# Surrogate-model predictions (not first-principles results)

According to ML-HSE06 hybrid DFT, Zn4CaO5 (space group #12) has a high-frequency dielectric constant of 4.08.
According to ML-r²SCAN+D3, a-Si14S86 (remark: a learned potential made the glass) has an estimated E_g (without band tails) of 2.66 eV.